Neural-network predictions for real and hypothetical materials.

ML-r2SCAN with HSE06 band edges run on orthorhombic yttrium niobate (YNbO₄) (Cmcm, orthorhombic), Nb_Y (remark: further charges may be stable) finished: (0/1−) thermodynamic transition level above the valence band edge = 4.78 eV
ML-HSE run on orthorhombic Bi₂CuKS₄ (Cmc2₁, orthorhombic), Zn_S (remark: further charges may be stable) finished: (0/1−) thermodynamic transition level above the valence band edge = 1.26 eV
ML-HSE run on tetragonal Al₂P₄SnZn (I4̄2m, tetragonal), Zn_Al (remark: further charges may be stable) finished: (0/1−) thermodynamic transition level above the valence band edge = 0.07 eV
ML-HSE run on monoclinic Ba₂F₇In (P2₁/c, monoclinic), V_Ba (remark: further charges may be stable) finished: (0/1−) thermodynamic transition level above the valence band edge = 1.45 eV